Estimated by a model fitted to DFT

- potassium lanthanum sulfide (0001) (R-3m) covered by dicobalt silicide (101) (Pnma): ML-predicted r²SCAN+rVV10 (remark: this method failed a lab check: work of separation) ideal work of separation (W<sub>sep</sub>) 0.5 J/m²
- strontium oxide (100) (Fm-3m) covered by TiAlN<sub>2</sub> (110) (P4/mmm) [rock salt (100)]: ML-predicted r²SCAN+rVV10 (remark: this method failed a lab check: work of separation) ideal work of separation (W<sub>sep</sub>) 0.8 J/m²
- sodium magnesium fluoride (001) (Pnma) covered by TiIr<sub>3</sub> (110) (Pm-3m): ML-predicted r²SCAN+rVV10 (remark: this method failed a lab check: work of separation) ideal work of separation (W<sub>sep</sub>) 1.4 J/m²
- radium (110) (Im-3m) covered by Ti<sub>2</sub>AlN (0001) (P6<sub>3</sub>/mmc): ML-predicted r²SCAN+rVV10 ideal work of separation (W<sub>sep</sub>) 1.6 J/m²